crystal & space group & theory & result \\
\hline
Ni1 O12 P3 Ru2 & I-42d & ML-r2SCAN+U & m$_h$ 6 mₑ \\
thallium gallium selenide (TlGaSe$_2$) & P4$_1$2$_1$2 & ML-r2SCAN+rVV10 & m$_h$ 0.7 mₑ \\
NaNdBr4 & P2/c & ML-r2SCAN+rVV10 & m$_h$ 2.4 mₑ \\
Co2 Li4 O10 Si3 & C2/c & ML-r2SCAN+U & m$_h$ 15 mₑ \\
CsCr5S8 & C2/m & ML-r²SCAN & m$_h$ 2.4 mₑ \\
C$_{13}$H$_{11}$OS$_2$ & P-1 & ML-r2SCAN+rVV10 & m$_h$ 5 mₑ \\
Br2 Sn1 Y2 & R-3m & ML-r2SCAN+rVV10 & m$_h$ 0.8 mₑ \\
Cs1 Mg4 P3 & P4/mmm & ML-r²SCAN & m$_h$ 1.2 mₑ \\
B2 Fe12 La4 O27 & P6$_3$ & ML-r²SCAN & m$_h$ 5 mₑ \\
Ba2PF & Fd-3m & ML-r²SCAN & m$_h$ 5 mₑ \\
Ba1 Cs2 F6 Sr1 & P2$_1$/c & ML-r2SCAN+rVV10 & m$_h$ 9 mₑ \\
GdAgO2 & Pnma & ML-r²SCAN & m$_h$ 2.2 mₑ \\
As2 Ba1 S2 & P2$_1$/c & ML-HSE06 with spin-orbit coupling where it matters, averaged at 300 K, over all directions & HSE06 mean hole effective mass m$_h$* 1.2 mₑ \\
Cr3 Fe1 Ga3 Si3 & P2$_1$3 & ML-r²SCAN & m$_h$ 2.4 mₑ \\
W3MoSe6S2 & P3m1 & ML-r²SCAN & m$_h$ 0.9 mₑ \\
K2 S3 Sb1 Se2 V1 & P2$_1$/m & ML-r2SCAN+rVV10 & m$_h$ 2.6 mₑ \\